Machine-learning estimates, not calculations

diamond cubic Si, Pd on the Si site next to a Cu interstitial | ML-HSE06 | binding energy (attraction positive) for Pd_Si(-1) + Cu_i(0) → Pd_Si–Cu_i(-1): 1.05 eV
cubic Y2O3 in Ia-3, complex of hafnium substituting for yttrium and an extra, interstitial cobalt atom | ML-predicted HSE06 | pair binding energy (Hf_Y(+1) + Co_i(0) → Hf_Y–Co_i(+1)): 0.18 eV
bulk 2H-MoS2, complex of aluminum on the molybdenum site and a manganese atom occupying a molybdenum site | ML-HSE06 | binding energy (positive if they attract) (between neutral defects): 0.83 eV
zircon, ZrSiO4, 1NN complex of an interstitial H atom with substitutional Y on the Si site | surrogate HSE06 | association energy for Y_Si(0) + H_i(+1) → Y_Si–H_i(+1): 0.61 eV
polar orthorhombic HfO2, beryllium on the hafnium site beside aluminum in place of one hafnium atom | ML-HSE06 | stabilization energy of the pair in Al_Hf(0) + Be_Hf(+1) → Al_Hf–Be_Hf(+1): 1.37 eV
tungstenite (WS2) in P63/mmc, C replacing a S atom next to an I_S substitution | estimated HSE06 | neutral binding energy: 1.59 eV
zinc-blende GaAs in F-43m, complex of Al in place of one Ga atom and an As_Ga substitution | ML-predicted HSE06 (remark: shallow levels aren't counted) | depth of the +2/+1 level below the CBM: 0.89 eV
wurtzite GaN, Na-on-Ga substitution with Ge at a site normally held by Ga as its nearest neighbour | ML-predicted HSE06 | binding energy for all-neutral constituents: 3.3 eV
c-BAs, substitutional Sr on the B sublattice next to a Cu_i interstitial | estimated HSE06 (remark: shallow levels aren't counted) | transition level for +1/0 relative to the VBM: 0.46 eV
wurtzite AlN in P63mc, Cd_Al-C_i pair | ML-predicted HSE06 (remark: shallow levels aren't counted) | distance of the -2/-3 level below the conduction band: 1.13 eV
ZnTe in F-43m, substitutional Ge on the Zn site directly beside the Al-on-Zn substitution | ML-HSE06 | binding energy at E_F = the conduction band's bottom: 0.19 eV
HfZrO4 in Pc, Hf vacancy and the O_i defect on neighbouring sites, an ordered alloy | estimated HSE06 (remark: shallow levels aren't counted) | (0/-1) level measured from the valence band maximum: 1.83 eV